Estimates, from a fitted model

compound | ML-estimated Debye temperature [K]
Er2Mo3C | 273
Pr2Cd4Ir3 (Pnma) | 186
DyFe2Pt9 | 257
Y2CoTeO7 | 455
La3Ni1.89Sn5.6Si1.4 | 271
Cs0.98K0.02Br | 145
Si0.99Ir0.01 | 603
SrAs3Pt5 | 209
Mg6B3As7 | 306
Ba0.89Os0.08Ir3.92Ge12 | 250
Mo0.98Ru0.02 | 453
LiAl2 | 482
As3Mo5 | 386
CoBa2 | 102
SrMg0.27Ga1.73 | 278
GaSiTe3 | 184